Estimated by a model fitted to DFT

P6/mmm CoSn(0001) on R-3c Fe2O3(0001) by surrogate r2SCAN+rVV10 (remark: this method failed a lab check: work of separation) → work of separation (WoS) 1.94 J/m2
rhombohedral Ni3C(01-12) deposited on hexagonal Zr(0001) by surrogate r2SCAN+rVV10 → work of separation (WoS) 4.61 J/m2
tetragonal Sn(100) deposited on hexagonal Ni3N(10-11) by surrogate r2SCAN+rVV10 → work of separation (WoS) 3.14 J/m2
orthorhombic IrGe(011) deposited on tetragonal ZrH2(101) by surrogate r2SCAN+rVV10 → work of separation (WoS) 2.72 J/m2
tetragonal Nb5Si3(101) deposited on hexagonal WC(11-20) by surrogate r2SCAN+rVV10 → work of separation (WoS) 5.13 J/m2
cubic Au(100) deposited on hexagonal Hf5Al3N(10-10) by surrogate r2SCAN+rVV10 → work of separation (WoS) 3.72 J/m2
P4/mbm YB4(100) on P63/mmc Mg(0001) by surrogate r2SCAN+rVV10 → work of separation (WoS) 1.78 J/m2
P63/mmc Ru(10-10) on R3m MoS2(0001) by surrogate r2SCAN+rVV10 (remark: this method failed a lab check: work of separation) → work of separation (WoS) 1.73 J/m2
cubic ScPt3(100) deposited on cubic Ir(110) by surrogate r2SCAN+rVV10 → work of separation (WoS) 4.7 J/m2
cubic SrPd2(100) deposited on tetragonal Ga2AsP(001) [zincblende (100)] by surrogate r2SCAN+rVV10 (remark: this method failed a lab check: work of separation) → work of separation (WoS) 2.58 J/m2
hexagonal Hf(0001) deposited on monoclinic Pt3Si(11-1) by surrogate r2SCAN+rVV10 → work of separation (WoS) 5.39 J/m2
trigonal Sc2C(0001) deposited on hexagonal BaTiSi3O9(0001) by surrogate r2SCAN+rVV10 (remark: this method failed a lab check: work of separation) → work of separation (WoS) 2.42 J/m2